Predictions of a model fitted to DFT for materials that may not exist (not simulated directly):

monolayer SnSe on Cu(111)
functional: ML-r2SCAN+rVV10
work of separation without relaxation: 1.11 J/m^2